These calculated values have been blurred a little, so none is exact

monoclinic HfO2 (space group P21/c), Nb on Hf's site next to Sc on Hf's site / approximate HSE06 / E_bind (Nb_Hf (q = 0) + Sc_Hf (q = -1) -> (Nb_Hf–Sc_Hf) (q = -1), positive means attraction) -0.4 eV